* Hf3S (121) in No. 86: ML-DFT-r2SCAN electron work function 3.54 eV